Estimates from a network trained on simulations for known or invented materials.

Compound  Space group  Functional  Refractive index n_c at 589 nm
Sr2(TeO4)F2  #15  ML-r2SCAN shifted to the HSE06 gap  1.7
Ba2YSbO6  #148  ML-r2SCAN shifted to the HSE06 gap  1.9
COF  #33  ML-r2SCAN+rVV10 shifted to the HSE06 gap  1.5
Cs2RuOF4  #55  ML-r2SCAN shifted to the HSE06 gap  2.1
strontium indium oxide Sr3In4O9  #155  ML-r2SCAN shifted to the HSE06 gap  2.0
MgTiSeO6  #164  ML-r2SCAN shifted to the HSE06 gap  2.0
SrMgZr2N4  Cmcm  ML-r2SCAN shifted to the HSE06 gap  2.9
BaNi3P2O8(OH)2  R-3m  ML-r2SCAN+U shifted to the HSE06 gap  1.8
potassium gallium neptunium bromide K2GaNpBr6  #146  ML-r2SCAN+rVV10 shifted to the HSE06 gap  1.8
RaHo3Lu2ScB2O13  Pm  ML-r2SCAN shifted to the HSE06 gap  1.9
CsRb5ZnFeO5  P-1  ML-r2SCAN+U shifted to the HSE06 gap  1.9
francium sodium mercury selenide FrNaHgSe2  #67  ML-r2SCAN shifted to the HSE06 gap + spin-orbit coupling  2.5
actinium titanium niobium nitride Ac2TiNbN5  #36  ML-r2SCAN shifted to the HSE06 gap  3.0
K-Ba-Bi compound KBaBi  #194  ML-r2SCAN shifted to the HSE06 gap + spin-orbit coupling  3.4
cesium copper chloride Cs2CuCl5  #107  ML-r2SCAN+rVV10 shifted to the HSE06 gap  1.5
La3AcO4Br4  C2221  ML-r2SCAN shifted to the HSE06 gap  2.0
Cs2PdI2Br4  I4/mmm  ML-r2SCAN+rVV10 shifted to the HSE06 gap  2.8
YAg(TeO4)2  #148  ML-r2SCAN shifted to the HSE06 gap  1.9
CH3Cl3Sn  Pnma  ML-r2SCAN+rVV10 shifted to the HSE06 gap  1.8
Ba6Mg3Ni3Pd2O16  #166  ML-r2SCAN+U shifted to the HSE06 gap  2.2
MgCdTeSe  #160  ML-r2SCAN shifted to the HSE06 gap  2.6
thallium bismuth magnesium bromide TlBiMgBr6  #163  ML-r2SCAN+rVV10 shifted to the HSE06 gap  2.2
CdGeRuO5  #15  ML-r2SCAN shifted to the HSE06 gap  3.2
TlNa2PuO5  Immm  ML-r2SCAN shifted to the HSE06 gap  2.2
Na2RbAsCl6  R3  ML-r2SCAN shifted to the HSE06 gap + spin-orbit coupling  1.8
Cs2SiAs2  #72  ML-r2SCAN shifted to the HSE06 gap  3.0
sodium lithium copper oxide NaLiCu2O4  #8  ML-r2SCAN shifted to the HSE06 gap  2.4
zirconium nickel telluride Zr3Ni4Te4  #121  ML-r2SCAN shifted to the HSE06 gap  4.7
barium zinc oxide BaZnO2  #33  ML-r2SCAN shifted to the HSE06 gap  2.0
Ba2PtP2N6  #166  ML-r2SCAN shifted to the HSE06 gap  2.5
Sm6Bi5Sb5O24  #146  ML-r2SCAN shifted to the HSE06 gap + spin-orbit coupling  2.3
Mg2CoAs2O8  #64  ML-r2SCAN+U shifted to the HSE06 gap  1.8